Neural-network predictions for materials that may not exist (not calculations):

We ran ML-r²SCAN on BrCsF6 in R-3m and found that its ρ_calc is 3.67 g/cm3.
We ran ML-r²SCAN on BaHf3Ni in Pm-3m and found that its C_abs/V of a small sphere in water (700–1350 nm) is 5.14 μm²/μm³.
We ran ML-r²SCAN+rVV10 on K3AsS4 in Pnma and found that its Θ_D from the first moment of the phonon DOS is 333 K.
When H8LiNO8P2 in P2_1/c is calculated with ML-r²SCAN+rVV10, the VB1–VB2 splitting is 0.000 eV.